Estimates for ideal, clean interfaces

I4/mmm HfH2(112) on I41md NbAs(001) by ML-r2SCAN+rVV10 → work of separation 3 J/m²
ZrOS(110)/BaO(100) interface by ML-r2SCAN+rVV10 → work of separation 1 J/m²
Ni3P(110)/GaSb(100) interface by ML-r2SCAN+rVV10 (remark: this method failed a lab check: work of separation) → work of separation 1.5 J/m²
Lu2WO6(100)/ferroelectric orthorhombic ZrO2(210) interface by ML-r2SCAN+rVV10 → work of separation 1.9 J/m²
In(001)/Re(10-11) interface by ML-r2SCAN+rVV10 → work of separation 3 J/m²
Fm-3m La(111) on Pm-3m TbMg(110) by ML-r2SCAN+rVV10 → work of separation 1.5 J/m²
Fm-3m Ir(110) on P-43m Cu3VSe4(100) by ML-r2SCAN+rVV10 (remark: this method failed a lab check: work of separation) → work of separation 2 J/m²
I-42d ZnSiAs2(110) on P-4m2 InGaP2(100) [zincblende (110)] by ML-r2SCAN+rVV10 → work of separation 1.8 J/m²
cubic GaN(110)/SnS2(0001) interface by ML-r2SCAN+rVV10 → work of separation 0.4 J/m²
P4/mmm NbIr(101) on Cmce Ga(111) by ML-r2SCAN+rVV10 → work of separation 3.1 J/m²
Ca2Si(001)/RbYS2(11-20) interface by ML-r2SCAN+rVV10 → work of separation 0.7 J/m²
Y2C3(100)/Ca(100) interface by ML-r2SCAN+rVV10 → work of separation 1.7 J/m²
MoB2(10-14)/Ta2C(0001) interface by ML-r2SCAN+rVV10 → work of separation 5.2 J/m²
RuO2(100)/Cu3Au(100) interface by ML-r2SCAN+rVV10 → work of separation 2.2 J/m²
CuAl2(101)/PdHg(101) interface by ML-r2SCAN+rVV10 → work of separation 2.5 J/m²
MgBe2N2(10-11)/NaBr(100) interface by ML-r2SCAN+rVV10 → work of separation 0.3 J/m²
orthorhombic SrZrO3(001)/CsHgF3(110) interface by ML-r2SCAN+rVV10 → work of separation 1.6 J/m²
Hf3Si2(110)/Zr2Se(110) interface by ML-r2SCAN+rVV10 → work of separation 3.8 J/m²
Ni3S2(01-12)/Ir2Si(100) interface by ML-r2SCAN+rVV10 → work of separation 3.4 J/m²
IrO2(110)/TiIr3(100) interface by ML-r2SCAN+rVV10 → work of separation 4.1 J/m²
PdSi(011)/IrSi(011) interface by ML-r2SCAN+rVV10 → work of separation 3.6 J/m²
BaMoO3(100)/WC(11-20) interface by ML-r2SCAN+rVV10 → work of separation 3.3 J/m²
Rh2P(100)/HfMo2(111) interface by ML-r2SCAN+rVV10 → work of separation 5.9 J/m²
α-W(111)/ZrTe3(10-1) interface by ML-r2SCAN+rVV10 → work of separation 2.5 J/m²
NbFeSb(110)/Lu2Sn2O7(110) interface by ML-r2SCAN+rVV10 → work of separation 1.5 J/m²
LiGa(111)/Pt(111) interface by ML-r2SCAN+rVV10 → work of separation 2.7 J/m²
Pd13Te3(111)/Na2Te(111) interface by ML-r2SCAN+rVV10 (remark: this method failed a lab check: work of separation) → work of separation 1.1 J/m²
KH(100)/AlInP2(001) [zincblende (100)] interface by ML-r2SCAN+rVV10 → work of separation 0.9 J/m²
ZrPtGe(001)/ScAs(100) interface by ML-r2SCAN+rVV10 → work of separation 1.9 J/m²
Ti3InN(100)/MnIr(110) interface by ML-r2SCAN+rVV10 → work of separation 4.2 J/m²
WN(10-12)/TmAu(100) interface by ML-r2SCAN+rVV10 → work of separation 3.7 J/m²
ZrTe3(001)/LaRh(010) interface by ML-r2SCAN+rVV10 → work of separation 1.6 J/m²